Learned estimates of DFT results for real and hypothetical materials (not first-principles results):

At the ML-r²SCAN+rVV10 with HSE06 band edges level, R32 Ni3Se2(11-20) on R-3m LaSb5O12(10-14), fit 2 (remark: this method failed a lab check) shows an electron barrier height of 1.70 eV.